Values estimated by a neural network for known or invented materials (not simulated directly).

ML-r2SCAN+rVV10 run on a-SiMgAlTiOx (Si:Mg:Al:Ti = 67:12:11:10) (remark: a learned potential made the glass) finished: energy of formation ΔE_f = -3.00 eV/atom
ML-r2SCAN+rVV10 run on a-W–Si–Se (44 at.% W, 25 at.% Si and 31 at.% Se) (remark: a learned potential made the glass) finished: energy of formation ΔE_f = -0.07 eV/atom
ML-r2SCAN+rVV10 run on a-Ge–As–Se (31 at.% Ge, 30 at.% As and 39 at.% Se) (remark: a learned potential made the glass) finished: energy of formation ΔE_f = -0.05 eV/atom
ML-r2SCAN+rVV10 run on a-YTiOx (Y:Ti = 57:43) (remark: a learned potential made the glass) finished: energy of formation ΔE_f = -3.67 eV/atom
ML-r2SCAN+rVV10 run on amorphous Ta78Ge12Hf10 oxide (remark: a learned potential made the glass) finished: energy of formation ΔE_f = -2.94 eV/atom
ML-r2SCAN run on Hf–Zr metallic glass (74 at.% Hf and 26 at.% Zr) (remark: a learned potential made the glass) finished: energy of formation ΔE_f = 0.13 eV/atom
ML-r2SCAN+rVV10 run on a-Ge–As–Te–Se (8 at.% Ge, 22 at.% As, 46 at.% Te and 24 at.% Se) (remark: a learned potential made the glass) finished: energy of formation ΔE_f = 0.03 eV/atom
ML-r2SCAN+rVV10 run on a-Sn–Ge–Se (11 at.% Sn, 46 at.% Ge and 43 at.% Se) (remark: a learned potential made the glass) finished: energy of formation ΔE_f = -0.12 eV/atom
ML-r2SCAN+rVV10 run on amorphous Sn39Zn33W14Zr14 oxide (remark: a learned potential made the glass) finished: energy of formation ΔE_f = -2.09 eV/atom
ML-r2SCAN+rVV10 run on a-Si-Zr-Al-B-O-N (cation ratio Si:Zr:Al:B = 51:22:16:11, N/(N+O) = 0.39) (remark: a learned potential made the glass) finished: energy of formation ΔE_f = -2.30 eV/atom
ML-r2SCAN+rVV10 run on amorphous Zr66C27La7 oxide (remark: a learned potential made the glass) finished: energy of formation ΔE_f = -3.32 eV/atom
ML-r2SCAN+rVV10 run on a-SnGaSiOx (Sn:Ga:Si = 62:22:16) (remark: a learned potential made the glass) finished: energy of formation ΔE_f = -1.96 eV/atom
ML-r2SCAN+rVV10 run on amorphous Pb57Zr30Si13 oxynitride with 7% N (remark: a learned potential made the glass) finished: energy of formation ΔE_f = -2.34 eV/atom
ML-r2SCAN+rVV10 run on a-GaZnTiOx (Ga:Zn:Ti = 59:26:15) (remark: a learned potential made the glass) finished: energy of formation ΔE_f = -2.13 eV/atom
ML-r2SCAN+rVV10 run on amorphous tantalum magnesium aluminum oxide (Mg/(Ta+Mg+Al) = 0.12, Al/(Ta+Mg+Al) = 0.1) (remark: a learned potential made the glass) finished: energy of formation ΔE_f = -3.05 eV/atom
ML-r2SCAN+rVV10 run on a-SiCN (atomic ratio Si:C:N = 31:48:21, mass density 2.716 g cm⁻³) (remark: a learned potential made the glass) finished: energy of formation ΔE_f = -0.04 eV/atom
ML-r2SCAN+rVV10 run on a-SnMgGaOx (Sn:Mg:Ga = 72:22:6) (remark: a learned potential made the glass) finished: energy of formation ΔE_f = -1.96 eV/atom
ML-r2SCAN+rVV10 run on a-In–Ge–Se (7 at.% In, 5 at.% Ge and 88 at.% Se) (remark: a learned potential made the glass) finished: energy of formation ΔE_f = -0.05 eV/atom
ML-r2SCAN+rVV10 run on a-ZrTaOx (Zr:Ta = 55:45) (remark: a learned potential made the glass) finished: energy of formation ΔE_f = -3.37 eV/atom
ML-r2SCAN+rVV10 run on Al–Hf metallic glass (78 at.% Al and 22 at.% Hf, mass density 2.515 g cm⁻³) (remark: a learned potential made the glass) finished: energy of formation ΔE_f = 0.01 eV/atom
ML-r2SCAN+rVV10 run on a-AlSiPOx (Al:Si:P = 44:31:25) (remark: a learned potential made the glass) finished: energy of formation ΔE_f = -2.90 eV/atom
ML-r2SCAN+rVV10 run on amorphous Ta93La7 oxide (remark: a learned potential made the glass) finished: energy of formation ΔE_f = -3.08 eV/atom
ML-r2SCAN+rVV10 run on a-ZrTiLaOx (Zr:Ti:La = 60:28:12) (remark: a learned potential made the glass) finished: energy of formation ΔE_f = -3.61 eV/atom
ML-r2SCAN+rVV10 run on a-KSiPNaOx (K:Si:P:Na = 45:35:12:8) (remark: a learned potential made the glass) finished: energy of formation ΔE_f = -2.61 eV/atom
ML-r2SCAN+rVV10 run on a-Al–Mg–Se–S (40 at.% Al, 26 at.% Mg, 26 at.% Se and 8 at.% S) (remark: a learned potential made the glass) finished: energy of formation ΔE_f = -0.90 eV/atom
ML-r2SCAN+rVV10 run on a-GaZnSnOx (Ga:Zn:Sn = 46:28:26) (remark: a learned potential made the glass) finished: energy of formation ΔE_f = -1.83 eV/atom
ML-r2SCAN+rVV10 run on a-SiMgZrOx (Si:Mg:Zr = 50:41:9) (remark: a learned potential made the glass) finished: energy of formation ΔE_f = -3.04 eV/atom
ML-r2SCAN+rVV10 run on a-SiLaZnOx (Si:La:Zn = 52:39:9) (remark: a learned potential made the glass) finished: energy of formation ΔE_f = -3.25 eV/atom
ML-r2SCAN+rVV10 run on a-(Ga0.52In0.48)2O3 (remark: a learned potential made the glass) finished: energy of formation ΔE_f = -1.90 eV/atom
ML-r2SCAN+rVV10 run on a-TiAlBiOx (Ti:Al:Bi = 62:25:13) (remark: a learned potential made the glass) finished: energy of formation ΔE_f = -3.07 eV/atom
ML-r2SCAN run on amorphous Co40Fe22Ge12Sn26 (remark: a learned potential made the glass) finished: energy of formation ΔE_f = 0.18 eV/atom
ML-r2SCAN+rVV10 run on amorphous zirconium hafnium silicon oxide (Hf/(Zr+Hf+Si) = 0.2, Si/(Zr+Hf+Si) = 0.2) (remark: a learned potential made the glass) finished: energy of formation ΔE_f = -3.52 eV/atom